1. (041) YTc2Si surface (Cmcm): ML-r²SCAN work function 3.84 eV